Approximate values from a learned model for real and hypothetical materials.

ML-DFT (r2SCAN) predicts that the (311) surface of BaGd2O4 (Fd-3m) (from the bulk band edges) has an ionization energy of 3.96 eV.
ML-DFT (r2SCAN) predicts that B3C3Rh (P-62m, No. 189) has an E_form of 0.10 eV per atom.
ML-DFT (r2SCAN) predicts that AuHf3P (I4/mcm, No. 140) has an E_form of -0.84 eV per atom.
ML-r²SCAN+rVV10 predicts that Cu(111) on Nb-ended NbB2(0001) (aluminium diboride structure) (remark: this method failed a lab check) has a work of separation (WoS) of 4.31 J/m².
ML-r²SCAN+rVV10 gives the Mg(0001)/Sc-terminated ScB2(11−21) interface (remark: this method failed a lab check) a work of separation (WoS) of 1.48 J/m².
ML-hybrid DFT (HSE06) predicts that Ba4C9Mg2N9O15Sc3 (R3, No. 146) has a predicted band-gap energy of 5.58 eV.
ML-r²SCAN with HSE06 band edges gives ScAg on GaSb(110) (remark: this method failed a lab check) a barrier height Φ_Bn of 0.21 eV.
ML-DFT (r2SCAN) gives Cr3Si (Pm-3n) a mean linear CTE at 300 K of 9.3 ppm/°C.
ML-DFT (r2SCAN) predicts that a (210)-oriented surface of ordered CaTe0.75S0.25 (P4/mmm, No. 123) (from the bulk band edges) has an ionization energy of 4.67 eV.
ML-r²SCAN+rVV10 with HSE06 band edges predicts that a Pr-for-Li substitution (Pr_Li) in AgLiTe (F-43m, No. 216) (remark: further charges may be stable; 4f levels left out) has a transition level ε(−/0) measured from the VBM of 1.71 eV.
ML-r²SCAN+rVV10 gives glassy Ba0.52Al0.48O1.24 (remark: a learned potential made the glass) a volumetric mass density of 4.51 g/cm3.
ML-hybrid DFT (HSE06) predicts that a (001)-oriented surface of Hf3O8Si (Immm, No. 71) (from the bulk band edges) has an ionization energy of 8.64 eV.
ML-DFT (r2SCAN) gives a-SiO2/a-HfO2 (oxide layer: 50% Sc + 50% Lu) (remark: a learned potential made the glass; this method failed a lab check; the HfO2 is largely crystalline) a threshold voltage shift of -0.183 V.
ML-HSE06+SOC gives In0.5Ga0.5As/MgS0.375Se0.3125Te0.3125 on InP(001) (remark: this method failed a lab check) a valence band offset E_v(In0.5Ga0.5As) − E_v(MgS0.375Se0.3125Te0.3125) of 1.05 eV.
ML-r²SCAN+rVV10 gives the (40-1) surface of Na3USn2S6 (C2/m) a surface energy of 0.41 J/m².
ML-r²SCAN with HSE06 band edges predicts that a Mn-on-Al antisite defect (Mn_Al) in AlIn3Li4MnS9 (I222, No. 23) (remark: further charges may be stable) has a transition level ε(0/+) measured from the VBM of 0.66 eV.